Calculated results with some random noise added

formula	space group	case	theory	transition level above valence band (0/-1) [eV]
monoclinic HfO$_2$	#14	Sc dopant on a Hf site neighboring a Nb dopant on a Hf site (ScHf–NbHf)	approximate hybrid DFT (HSE06)	4.35